{"compound": "MgAl₂Te₂S₂", "space_group": "C2, No. 5", "method": "ML-r2SCAN+rVV10 and r2SCAN", "maximum longitudinal piezoelectric modulus e [C m⁻²]": 0.23}
{"compound": "Ag₂FeYS₄", "space_group": "I4̄2m, No. 121", "method": "ML-r2SCAN and PBEsol+U", "maximum longitudinal piezoelectric modulus e [C m⁻²]": 0.28}
{"compound": "ZnGeAsP", "space_group": "I2₁2₁2₁, No. 24", "method": "ML-r²SCAN", "maximum longitudinal piezoelectric modulus e [C m⁻²]": 0.11}
{"compound": "BaRhF₅", "space_group": "P2₁2₁2₁, No. 19", "method": "ML-r2SCAN+U and HSE06", "maximum longitudinal piezoelectric modulus e [C m⁻²]": 0.07}
{"compound": "InAl₄Sb₅", "space_group": "Imm2, No. 44", "method": "ML-r2SCAN+rVV10 and r2SCAN", "maximum longitudinal piezoelectric modulus e [C m⁻²]": 0.10}
{"compound": "LiCoRhF₆", "space_group": "Cm, No. 8", "method": "ML-r2SCAN+U and HSE06", "maximum longitudinal piezoelectric modulus e [C m⁻²]": 0.13}
{"compound": "BaMgBiSbO₆", "space_group": "R3, No. 146", "method": "ML-r²SCAN", "maximum longitudinal piezoelectric modulus e [C m⁻²]": 1.47}
{"compound": "SrGeOSe₂", "space_group": "P2₁2₁2₁, No. 19", "method": "ML-r²SCAN", "maximum longitudinal piezoelectric modulus e [C m⁻²]": 0.11}
{"compound": "Cu2CdGeTe2S2", "space_group": "C2", "method": "ML-r²SCAN", "maximum longitudinal piezoelectric modulus e [C m⁻²]": 0.14}
{"compound": "CuCd₂IS₄", "space_group": "I4̄2m, No. 121", "method": "ML-r2SCAN+rVV10 and r2SCAN", "maximum longitudinal piezoelectric modulus e [C m⁻²]": 0.33}
{"compound": "VOCl₃", "space_group": "P4̄2₁m, No. 113", "method": "ML-r2SCAN+rVV10 and r2SCAN", "maximum longitudinal piezoelectric modulus e [C m⁻²]": 0.03}
{"compound": "SrBe₂O₂Br", "space_group": "P6₂22, No. 180", "method": "ML-r²SCAN", "maximum longitudinal piezoelectric modulus e [C m⁻²]": 0.06}
{"compound": "Na₆Mo₂O₇ClF₃", "space_group": "P3m1, No. 156", "method": "ML-r²SCAN", "maximum longitudinal piezoelectric modulus e [C m⁻²]": 0.30}
{"compound": "Bi₄Sn₃O₁₂", "space_group": "Cc, No. 9", "method": "ML-r²SCAN", "maximum longitudinal piezoelectric modulus e [C m⁻²]": 1.75}
{"compound": "SnC", "space_group": "P3m1, No. 156", "method": "ML-r²SCAN", "maximum longitudinal piezoelectric modulus e [C m⁻²]": 0.12}
{"compound": "K₃AlV₃BO₁₂", "space_group": "Cm, No. 8", "method": "ML-r²SCAN", "maximum longitudinal piezoelectric modulus e [C m⁻²]": 0.45}